Estimates, from a fitted model

Columns: ML-estimated energy gap [eV]; ML-estimated bulk modulus [GPa]; ML-estimated formation energy [eV/atom]; ML-estimated Debye temperature [K]; ML-estimated thermal conductivity κ [W/(m K)]
O8SiSm4 5.52, 148, -3.73, 410, 1.9
RbHo2Ag3S5 2.36, 56, -1.36, 230, 0.73
AgTi2F7 3.11, 44.2, -3.11, 320, 1.5
P63 La3GaSO9 5.54, 115, -3.05, 390, 1.9
Ba3Ag2(GeS4)2 2.72, 43.7, -1.29, 240, 0.66
BiBr0.95Cl0.05O 2.76, 43.2, -1.20, 170, 1.0
AgTaS2O7 3.62, 39.0, -1.70, 310, 1.5
MnGa2Cl8 4.90, 13.4, -1.41, 180, 1.2
Al3FeO6 2.94, 217, -3.00, 820, 9
Cu2Zn0.34Mg0.66SnS4 1.51, 69, -0.69, 300, 2.3
Sb0.92Ga0.08O2 3.35, 91, -1.58, 380, 4.2
Yb3NbO7 3.92, 154, -3.53, 420, 1.6
Mg4As6O19 5.23, 126, -2.00, 590, 9
K2Zn0.8Mn0.2Sn2Se6 1.86, 19.6, -0.81, 160, 0.8
NaGa3Se5 2.80, 29.4, -0.89, 200, 1.4
Na3Mo0.15W0.85O3N 3.69, 37.9, -1.74, 310, 2.0